Source of all values: a machine-learned model estimating the named method's output, not calculations or measurements. Some random noise has been added.

Using ML-predicted HSE06, we find that the stepwise interstitial binding energy for diamond cubic Si containing an extra ruthenium atom between lattice sites attached to a monovacancy with one Be substituted in its first shell (remark: all defects neutral) is 3.81 eV.
The neutral-interstitial binding energy for one niobium atom in an interstitial position bound to a dopant-vacancy complex of composition As3V in diamond cubic Si (No. 227), according to ML-predicted HSE06, is 2.0 eV.
The ML-predicted HSE06 capture energy (drop in energy on adding one neutral interstitial to the neutral cluster) for the defect in Ge (germanium) made by adding the Ta_i defect to the Mg4V cluster is 2.5 eV.
Our ML-predicted HSE06 estimate of the binding energy Eb for neutral pair from neutral constituents (energy cost of separating the pair) for V(Ge)–Cl(i) in tetragonal germanium dioxide is 8.1 eV.
Method: ML-predicted HSE06; property: overall binding energy; structure: a vacancy decorated with two Be and one Zn on adjacent substitutional sites in diamond-cubic Ge (remark: all defects neutral); value: 2.2 eV.
Note that the ML-predicted r2SCAN+rVV10 relaxed work of separation (impurity left on the energetically preferred surface) for Ir(111) on Pd₂Si(112̄1) with 11.3 atoms of carbon per square nanometre where the two meet (remark: this method has passed no lab check, and failed one on pairs that react) is 2.37 J m⁻².
We report the ML-predicted r2SCAN minimum segregation energy (interface minus semiconductor interior, at the most favourable site) for the Gd/SiGe(100) interface with beryllium occupying one Si site (remark: an idealized interface) as -1.4 eV.
